Machine-learning estimates, not calculations

| Formula | Method | Remark | Work of separation [J/m^2] |
|---|---|---|---|
| tetragonal Ti2N(110)/cubic CsHgF3(100) interface | ML-predicted r2SCAN+rVV10 | this method failed a lab check: work of separation | 4.83 |
| cubic Pt(111)/rhombohedral RbErO2(0001) interface | ML-predicted r2SCAN+rVV10 | this method failed a lab check: work of separation | 0.61 |
| cubic Mo(110)/tetragonal CuGaS2(110) interface | ML-predicted r2SCAN+rVV10 | this method failed a lab check: work of separation | 2.47 |
| cubic PtAl(110)/cubic Bi12SiO20(110) interface | ML-predicted r2SCAN+rVV10 | this method failed a lab check: work of separation | 2.16 |
| Fm-3m Au(100) on Cmce LaOS(110) | ML-predicted r2SCAN+rVV10 | this method failed a lab check: work of separation | 0.95 |
| cubic ZrC(100)/hexagonal CdBr2(0001) interface | ML-predicted r2SCAN+rVV10 | this method failed a lab check: work of separation | 0.42 |
| cubic Li2Te(111)/cubic SrTiO3(110) interface | ML-predicted r2SCAN+rVV10 | - | 0.65 |
| cubic ErMg(100)/orthorhombic SrNb6O16(010) interface | ML-predicted r2SCAN+rVV10 | this method failed a lab check: work of separation | 4.21 |
| Hf(0001) on AlF3(11−20) (rhombohedral trifluoride structure) | ML-predicted r2SCAN+rVV10 | this method failed a lab check: a work of adhesion's change between two substrates | 1.13 |
| hexagonal Zr3Al3C5(0001)/tetragonal In(001) interface | ML-predicted r2SCAN+rVV10 | - | 1.79 |
| orthorhombic NiSb2(101)/orthorhombic CsCuO(010) interface | ML-predicted r2SCAN+rVV10 | this method failed a lab check: work of separation | 0.49 |
| orthorhombic Mo2C(101)/trigonal BaZnO2(10-10) interface | ML-predicted r2SCAN+rVV10 | this method failed a lab check: work of separation | 2.88 |
| Pmna PdP2O6(010) on Fm-3m SrCl2(110) | ML-predicted r2SCAN+rVV10 | - | 0.26 |
| I4/mcm Ta2Ni(211) on P-3m1 PtSe2(0001) | ML-predicted r2SCAN+rVV10 | - | 2.15 |
| cubic CdS(100)/cubic LiH(100) interface | ML-predicted r2SCAN+rVV10 | - | 0.54 |
| cubic FeNi3(111)/cubic YZn(111) interface | ML-predicted r2SCAN+rVV10 | - | 3.35 |
| hexagonal Mg(0001)/cubic LaN(100) interface | ML-predicted r2SCAN+rVV10 | this method failed a lab check: work of separation | 0.8 |
| hexagonal GaN(10-10)/trigonal Mg3Sb2(10-11) interface | ML-predicted r2SCAN+rVV10 | - | 1.38 |
| P6/mmm TaB2(10-11) on I41/amd YPO4(110) | ML-predicted r2SCAN+rVV10 | this method failed a lab check: work of separation | 0.65 |
| rhombohedral Bi2Se3(0001)/tetragonal LiOH(001) interface | ML-predicted r2SCAN+rVV10 | - | 0.18 |
| tetragonal MnPd(001)/hexagonal Al5C3N(0001) interface | ML-predicted r2SCAN+rVV10 | this method failed a lab check: work of separation | 1.79 |
| hexagonal Ti2AlC(0001)/tetragonal NbGa3(001) interface | ML-predicted r2SCAN+rVV10 | - | 4.36 |
| orthorhombic NiGe(101)/orthorhombic RuAl2(001) interface | ML-predicted r2SCAN+rVV10 | this method failed a lab check: work of separation | 3.31 |
| hexagonal NdGa2(10-12)/cubic TiN(100) interface | ML-predicted r2SCAN+rVV10 | - | 1.55 |
| I4/mcm Co2B(101) on Fm-3m HfN(100) | ML-predicted r2SCAN+rVV10 | - | 3.65 |
| cubic Pt(100)/tetragonal TiAl3(001) interface | ML-predicted r2SCAN+rVV10 | - | 6.45 |
| rhombohedral SrSn2As2(0001)/tetragonal GeO2(100) interface | ML-predicted r2SCAN+rVV10 | this method failed a lab check: work of separation | 0.3 |
| Cd(0001) in contact with delafossite-structured PdCoO2(01−12) | ML-predicted r2SCAN+rVV10 | this method has passed no lab check, and failed one on pairs that react | 1.28 |
| Cmcm NiB(010) on P-3m1 SrZn2As2(10-11) | ML-predicted r2SCAN+rVV10 | this method failed a lab check: work of separation | 1.07 |
| orthorhombic IrSi(011)/tetragonal Zr3Ge(100) interface | ML-predicted r2SCAN+rVV10 | - | 4.31 |
| rhombohedral CrCl3(0001)/cubic ZnTe(110) interface | ML-predicted r2SCAN+rVV10 | - | 0.18 |
| hexagonal Ti5Si3(0001)/hexagonal LiPd(0001) interface | ML-predicted r2SCAN+rVV10 | - | 3.83 |